Neural-network predictions (not first-principles results)

[ML-r²SCAN+U] GeRh2O4 in #227: average electron effective mass = 0.8 m₀
[ML-r2SCAN] bcc Ta, dilute-limit Ru incorporation: enthalpy of solution from the pure element = -1.3 eV
[ML-r²SCAN+rVV10 with HSE06 band edges] Ge(100)/Pb3O4(110) heterojunction: VBO (film relative to the substrate) = 1.5 eV
[ML-r²SCAN with HSE06's shift] Si0.13Sb0.13Te0.47Se0.27 glass (remark: a learned potential made the glass; this method failed a lab check): estimated Tauc optical gap = 0.9 eV
[ML-r²SCAN+rVV10] Zn2PN3(100) covered by Mo3Ga(100) (remark: this method failed a lab check): interfacial work of separation = 2.6 J/m²
[ML-r²SCAN+rVV10] AgAlTe2(10-13) surface in #164: E_surf = 0.3 J/m²
[ML-HSEsol] ZnCaNa2As2 in #26: static ε_r = 16
[ML-r²SCAN+rVV10] TiAl(101)–rock salt-type SrO(001) interface (remark: this method failed a lab check): interfacial work of separation = 1.1 J/m²